Calculated results with some random noise added

Calculations on a nearest-neighbor pair of a N_i interstitial and an extra, interstitial hydrogen atom in wurtzite AlN (space group P63mc) with approximate HSE06 yield an energy lowering upon pairing, H_i(-1) + N_i(-1) → H_i–N_i(-2) of -0.07 eV.